Values estimated by a neural network for materials that may not exist (not first-principles results).

C6H6CoN8O4 (space group R3c)
functional: ML-r2SCAN+rVV10
effective mass (holes): 21.1 m_0

La-Al-Ni-Pd compound La₃Al₅NiPd₄ (space group P-3m1), V(Pd) migration, path: the easiest
functional: ML-r2SCAN on a learned potential's paths
migration energy barrier: 1.53 eV

Cr3Mg5 (space group Cmmm), (221) surface
functional: ML-r2SCAN meta-GGA
E_ads(H) from r2SCAN: -0.64 eV

Mg₂AlGa₃Se₈ (magnesium aluminum gallium selenide) (space group Ibca)
functional: ML-r2SCAN+rVV10
bulk elastic modulus: 66 GPa

a-Ga₀.₄₅Mg₀.₃₁In₀.₂₄Ox
functional: ML-r2SCAN meta-GGA
remark: a learned potential made the glass
static dielectric constant ε_0: 12.2

GaAs/Ga₀.₈₇₅Al₀.₁₂₅As, strained to InP (001)
functional: ML-HSE06 + spin-orbit coupling
remark: this method failed a lab check
VBO (GaAs relative to Al₀.₁₂₅Ga₀.₈₇₅As): 0.07 eV

B₂₅C₆N₂₅ (space group Imm2)
functional: ML-r2SCAN meta-GGA
ΔH_f: -1.16 eV atom⁻¹

a-Al₀.₃₉Si₀.₃₂Zr₀.₂₉Ox
functional: ML-r2SCAN+rVV10
remark: a learned potential made the glass
material density: 3.55 g cm⁻³

a-Si₀.₅₅Ge₀.₄₅
functional: ML-HSE06 hybrid DFT
remark: a learned potential made the glass
predicted band gap E_g excluding band-tail states: 1.87 eV

Ca2Nd9PaSe9N6 (space group P-1), Se and N on each other's sites, charge: 0
functional: ML-r2SCAN meta-GGA
site-exchange energy for two neighboring atoms: 3.22 eV

ZrTa₂B (zirconium tantalum boride) (space group Cmcm)
functional: ML-r2SCAN meta-GGA
bulk elastic modulus: 183 GPa

SrLaCuRuO₆ (space group Pc), V(O)⁰ center, O-rich
functional: ML-r2SCAN meta-GGA
formation energy: 2.88 eV